ML estimates for materials that may not exist:

Calculations on orthorhombic Ba1 F6 Ga1 N1 O1 (013) [Pnma] with ML-r2SCAN+rVV10 yield a surface energy of 0.53 J/m2. Calculations on orthorhombic Dy1 Li1 Te3 Zn1 (011) [Cmcm] with ML-r2SCAN+rVV10 yield a surface energy of 0.42 J/m2. With ML-r2SCAN meta-GGA, we obtain for hexagonal Al2 Ge1 (10-10) [P6_3/mmc] a surface energy of 0.65 J/m2. With ML-r2SCAN+rVV10, we obtain for tetragonal Mg14 Si1 Te16 (001) [P-42m] a surface energy of 0.54 J/m2. Calculations on orthorhombic Fe2 Na1 Ni1 (100) [Cmcm] with ML-rev-vdW-DF2 yield a surface energy of 0.74 J/m2. With ML-r2SCAN meta-GGA, we obtain for orthorhombic O2 Sc3 Sr1 (010) [Immm] a surface energy of 0.78 J/m2. Calculations on the (112) surface of Sc2Mn3GaGe4 [P-4m2] with ML-r2SCAN meta-GGA yield a surface energy of 0.96 J/m2. Calculations on the (20-21) surface of CoCl2 [P-3m1] with ML-r2SCAN+rVV10 yield a surface energy of 0.34 J/m2. Calculations on the (010) surface of BaGdAlO4 [P212121] with ML-r2SCAN meta-GGA yield a surface energy of 1.15 J/m2. With ML-r2SCAN meta-GGA, we obtain for the (103) surface of FeCo5Ge2 [P4/mmm] a surface energy of 1.88 J/m2. With ML-r2SCAN meta-GGA, we obtain for rhombohedral Hf3 In1 Ru4 (0001) [R-3m] a surface energy of 2.33 J/m2. With ML-DFT (PBEsol), we obtain for trigonal Al4 Mg8 Mn36 Nb9 Zr3 (0001) [P-3m1] a surface energy of 2.25 J/m2. With ML-r2SCAN+rVV10, we obtain for monoclinic Ba2 Cl7 La1 (111) [P2_1/c] a surface energy of 0.38 J/m2. Calculations on monoclinic As3 P1 Sn2 Zn2 (210) [C2] with ML-r2SCAN meta-GGA yield a surface energy of 0.75 J/m2. Calculations on cubic Al16 Pd7 Zn6 (111) [Fm-3m] with ML-DFT (PBEsol) yield a surface energy of 1.19 J/m2. With ML-r2SCAN meta-GGA, we obtain for tetragonal Ba3 O7 Os1 (100) [P4/mbm] a surface energy of 0.56 J/m2.